Estimated by a model fitted to DFT

Compound & Theory & Remark & Work of separation [J/m²] \\
\hline
I4/mmm TaNi2(112) on P63mc GaN(10-10) & surrogate r²SCAN+rVV10 & this method failed a lab check: work of separation & 2.88 \\
film of TmTl(111) (Pm-3m) on AgScSe2(10-12) (P-3m1) & surrogate r²SCAN+rVV10 & this method failed a lab check: work of separation & 1.65 \\